Predictions of a model fitted to DFT for real and hypothetical materials (not calculations)

Crystal	Symmetry	Functional	Remark	Result
orthorhombic Ca4Fe14B7Ir21Pt	Immm, no. 71	ML-r2SCAN meta-GGA	-	bulk modulus 218 GPa
monolayer WSSe (S side down) in contact with thallium (0001)	-	ML-r2SCAN+rVV10 with HSE06 band edges	this method failed a lab check	electron barrier 0.21 eV
GaAs0.5Sb0.5/Zn0.3125Mg0.6875Se on InAs(001)	-	ML-HSE06+SOC	this method failed a lab check	hole barrier from the first layer into the second 1.79 eV
Sr2SnO4	I4/mmm	ML-r2SCAN, without spin-orbit coupling, over all directions	-	electron effective mass 0.38 electron masses